Machine-learning estimates, not calculations

| formula | functional | remark | result |
|---|---|---|---|
| full-Heusler Co2MnSn(111) grown on body-centered cubic Ra(100) | ML-estimated r2SCAN+rVV10 | - | separation work 1.87 J/m^2 |
| Pd(001) bonded to rutile-structured GeO2(100) | ML-estimated r2SCAN+rVV10 | this method failed a lab check: a work of adhesion's change between two substrates | ideal work of separation (W_sep) 0.79 J/m^2 |
| cubic Si(100) grown on tetragonal ZnSnP2(110) | ML-estimated r2SCAN+rVV10 | - | separation work 1.74 J/m^2 |
| orthorhombic PdSi(101) grown on cubic GaSb(100) | ML-estimated r2SCAN+rVV10 | this method failed a lab check: work of separation | separation work 1.35 J/m^2 |
| Pm-3m MgAg(111) on Fm-3m Li2Se(111) | ML-estimated r2SCAN+rVV10 | this method failed a lab check: work of separation | separation work 0.64 J/m^2 |
| Fd-3m LaRh2(111) on Pm-3m YMg(111) | ML-estimated r2SCAN+rVV10 | - | separation work 3.33 J/m^2 |
| Fm-3m Rh(110) on P3221 SiO2(10-11) | ML-estimated r2SCAN+rVV10 | this method failed a lab check: work of separation | separation work 2.27 J/m^2 |
| full-Heusler Co2FeAl(111) grown on cubic GaAs(111)A | ML-estimated r2SCAN+rVV10 | this method failed a lab check: work of separation | separation work 3.03 J/m^2 |
| cubic GeTe(100) grown on rhombohedral Ca2AsI(10-14) | ML-estimated r2SCAN+rVV10 | - | separation work 0.56 J/m^2 |
| cubic Y2Ti2O7(110) grown on cubic InP(110) | ML-estimated r2SCAN+rVV10 | - | separation work 0.6 J/m^2 |
| orthorhombic BiInO3(110) grown on rhombohedral CuAlO2(01-12) | ML-estimated r2SCAN+rVV10 | - | separation work 0.81 J/m^2 |
| Cu(111) bonded to NbSi2(11−21) | ML-estimated r2SCAN+rVV10 | this method has passed no lab check, and failed one on pairs that react | ideal work of separation (W_sep) 3.39 J/m^2 |
| CsCl-type TbMg(100) grown on face-centered cubic Pd(111) | ML-estimated r2SCAN+rVV10 | - | separation work 4.22 J/m^2 |
| rhombohedral Ni3Se2(01-12) grown on tetragonal FePd(101) | ML-estimated r2SCAN+rVV10 | - | separation work 1.77 J/m^2 |
| CaF2-type NiSi2(111) grown on tetragonal FeNi(101) | ML-estimated r2SCAN+rVV10 | - | separation work 3.51 J/m^2 |
| R-3m BaNiF6(11-20) on P63mc BeO(11-20) | ML-estimated r2SCAN+rVV10 | - | separation work 0.54 J/m^2 |